These calculated values have been blurred a little, so none is exact.

Property: grain boundary segregation energy per defect; system: a Σ27(115) grain boundary in Co with B for its tight atom; approximate r2SCAN (VASP, grain ang: 13.5, mesh ang: 32, relaxed ang: 9) value: about -1.1 eV.
Density functional theory with approximate r2SCAN (Ansatz, on a learned potential's structure, coarse mesh) puts the grain boundary segregation energy per defect for a Σ5(210) Rh grain boundary with Si at interstitial sites 1 and 2 at -0.7 eV.
With exchange and correlation described by approximate r2SCAN (Ansatz, on a learned potential's structure, mesh ang: 32), the grain boundary segregation energy per defect for the Σ = 11 (332) boundary in tungsten with F and H co-segregated to the large-volume and small-volume substitutional sites respectively is -1.35 eV.
In this work, the grain boundary segregation energy per defect for a (202̄1) grain boundary in ruthenium with sulfur replacing the host atom at the compressed site at the approximate LDA (VASP, on a learned potential's structure, mesh ang: 32) level is -0.81 eV.
Based on approximate r2SCAN (VASP, on a learned potential's structure, cutoff ev: 450, mesh ang: 32, semicore: True), the grain boundary segregation energy per defect for a (101̄2) grain boundary in Ru with interstitial O at site 1 is estimated at -2.07 eV.
The grain boundary segregation energy per defect that approximate LDA (Quantum ESPRESSO, on a learned potential's structure, mesh ang: 38) assigns to a Σ11(113) grain boundary in Cu with S for its roomy atom, in a 3-fold cell is -0.33 eV.
